Estimates, from a fitted model

# ML-estimated thermal conductivity λ [W/(m K)]; ML-estimated θ_D [K]
SrCd2Se4 is 0.66, 197
CsErMo2O8 is 2.21, 247
MgSiN2Yb0.019Dy0.001O0.03 is 18.7, 868
As10Cd3Ge5Mg2 is 3.30, 264
Li2.95K0.05P (space group I-4, tetragonal) is 4.03, 602
FNi (space group F-43m, cubic) is 38.4, 365
CuF is 2.26, 233
Cu3NbS3.92Se0.08 is 3.80, 289
Fe1.9BCl0.1 is 15.9, 592
AlHfNi is 14.7, 357
Ga6MnZn6 is 23.0, 320
Se3SrTa is 3.25, 168
AlGeTe3 (space group R-3, rhombohedral) is 1.07, 187
NiPTm is 14.3, 343
Tm0.55Cu0.12Ag0.28InTe2 (space group I-42d, tetragonal) is 0.65, 173
CuFe1.982Mn0.018O4 is 6.3, 484